monoclinic Na₂PdIn₂O₆ (C2/m) was studied in ML-DD-r²SCANH, where its predicted band gap equals 4.3 eV.
cubic Fe₂ZrO₄ (Fd3̄m) was studied in ML-HSE06 hybrid DFT, where its predicted band gap equals 2.6 eV.